We used a machine-learned model to estimate what the named method would give for every value below; these are not calculations or measurements. Some random noise has been added.

In this work, the interface segregation energy for one S atom in an interstitial position at the SiGe (100) face beneath a layer of VGe2 (remark: an idealized interface) at the ML-predicted r2SCAN meta-GGA level is -3.8 eV.
Here the dopant segregation energy (best interface site relative to the semiconductor interior, negative if the interface is preferred) for one Ti atom in an interstitial position at the junction of WB and Si (110) (remark: an idealized interface) is given by ML-predicted r2SCAN meta-GGA as -2.5 eV.
Evaluating the segregation energy (negative when the best interface site is more stable than a site inside the semiconductor) for the Cr interstitial at the interface that Si (100) forms with ScB12 (remark: an idealized interface) with ML-predicted r2SCAN meta-GGA gives -2.5 eV.
The ML-predicted r2SCAN meta-GGA result for the segregation energy (negative when the best interface site is more stable than a site inside the semiconductor) of Pd on SiGe (100) with the Mg-on-Si substitution at the interface (remark: an idealized interface) is about -2.89 eV.
For reference, the ML-predicted r2SCAN meta-GGA best-site segregation energy for an interstitial Nb atom at the buried interface of CuAl-covered Si (100) (remark: an idealized interface) is about -1.7 eV.
The ML-predicted r2SCAN meta-GGA functional places the bulk-to-interface segregation energy for the W_i defect at the interface between Au2Ga (relaxed from COD 1510410) and Si (110) (remark: an idealized interface) at -1.5 eV.
We report the ML-predicted r2SCAN meta-GGA segregation energy (minimum dopant energy over interface sites minus its energy within the semiconductor) for Ga occupying one Si site at the interface of Si (100) with an overlayer of Hf3Si2 (U3Si2 type) (remark: an idealized interface) as -0.9 eV.
